Approximate values from a learned model for materials that may not exist (not simulated directly):

ML-r2SCAN predicts that Na and Pt on each other's sites in NaO4PtRh in Imma (charge: 0) has a formation energy of a close antisite pair of 2.6 eV.

ML-r2SCAN+rVV10 predicts that As and Si on each other's sites in SiAs2 in Pbam (charge: 0) has a formation energy of a close antisite pair of 1.3 eV.

ML-r2SCAN+rVV10 gives Cs and Ga on each other's sites in Cs4CuGaTe4 in I-4 (charge: 0) a formation energy of a close antisite pair of 2.5 eV.

ML-r2SCAN gives Ca and Cu on each other's sites in Ca7CuPd2O12 in C2 (charge: 0) a formation energy of a close antisite pair of 0.3 eV.

ML-r2SCAN gives Pd and Mg on each other's sites in Mg2Pd2Sn in P4/mbm (charge: 0) a formation energy of a close antisite pair of 1.4 eV.

ML-r2SCAN+rVV10 predicts that Pt and S on each other's sites in platinum disulfide (PtS2) in P-3m1 (charge: 0) has a formation energy of a close antisite pair of 3.6 eV.

ML-r2SCAN gives Nb and S on each other's sites in Nb2S in C2/m (charge: 0) a formation energy of a close antisite pair of 3.5 eV.

ML-r2SCAN predicts that Eu and Zr on each other's sites in Eu5Se12Zr3 in P-62m (charge: 0) has a formation energy of a close antisite pair of 1.4 eV.

ML-r2SCAN gives Ga and Al on each other's sites in AlGa2Y6 in Immm (charge: 0) a formation energy of a close antisite pair of 0.2 eV.

ML-r2SCAN predicts that Fe and Ge on each other's sites in Fe10Ge7Hf in R-3m (charge: 0) has a formation energy of a close antisite pair of 1.8 eV.

ML-r2SCAN predicts that Mn and Ga on each other's sites in Ga11Mn4 in P-1 (charge: 0) has a formation energy of a close antisite pair of 0.8 eV.

ML-r2SCAN gives Ba and Ca on each other's sites in Ba3CaRu2O9 in P63/mmc (charge: 0) a formation energy of a close antisite pair of 3.3 eV.

ML-r2SCAN predicts that C and Sc on each other's sites in Sc8C5 in C2/m (charge: 0) has a formation energy of a close antisite pair of 8.4 eV.

ML-r2SCAN gives Ta and Rh on each other's sites in Rh5Ta4Zn in P4/mmm (charge: 0) a formation energy of a close antisite pair of 0.8 eV.

ML-r2SCAN gives Sr and Bi on each other's sites in Bi3SrTa3Zn2 in P2_1/m (charge: 0) a formation energy of a close antisite pair of 2.2 eV.

ML-r2SCAN gives Si and Hf on each other's sites in BHf2Si in I4_1md (charge: 0) a formation energy of a close antisite pair of 5.8 eV.